Formula; Symmetry; Theory; Reflectivity (550 nm) [%]
Yb4Al6Ga7Ag; Pnna; ML-DFT (r2SCAN); 59.3
Nb11Ru; Immm; ML-DFT (r2SCAN); 61.3
LiNi3H6Pt5; Fm-3m; ML-DFT (r2SCAN); 55.1
Ta4MoW4C5; P-3m1; ML-DFT (r2SCAN); 54.7
Rh4PdAl5; P4/mmm; ML-DFT (r2SCAN); 45.5
Hf6Mg23Ga; Immm; ML-DFT (r2SCAN); 64.9
Sc6SbAs2Te3; C2/m; ML-DFT (r2SCAN); 33.0
Sr2AuGa3In4; P-4m2; ML-DFT (r2SCAN); 59.9
Ge4SbTh5; Immm; ML-r²SCAN+rVV10; 42.2
Nb8Rh23Ag; P4/mmm; ML-DFT (r2SCAN); 65.3
Mo14WCa; P4/mmm; ML-DFT (r2SCAN); 60.2
Ge3Zn9Al2; Immm; ML-DFT (r2SCAN); 75.9
BaEuGa2Cu2; R3m; ML-DFT (r2SCAN); 57.1
ordered Hf3Si0.5Sn0.5; P4/mmm; ML-DFT (r2SCAN); 54.0
Nb2TcTe6; C2/m; ML-DFT (r2SCAN); 41.1
Ag4GaZn5; P4/mmm; ML-DFT (r2SCAN); 77.6
Ga7In6; R-3m; ML-DFT (r2SCAN); 91.3
Y3TaTi4Co4; P-31m; ML-DFT (r2SCAN); 53.2
Mg6F5; C2/m; ML-DFT (r2SCAN); 65.2
ScFMo4; F-43m; ML-DFT (r2SCAN); 61.8
CaPd5Sn2; Immm; ML-DFT (r2SCAN); 57.9
Ta2RhN; R3m; ML-DFT (r2SCAN); 55.7
Zr6SbP2Se3; C2/m; ML-DFT (r2SCAN); 43.6
Ba3Zn8Ga3; C2/m; ML-DFT (r2SCAN); 59.4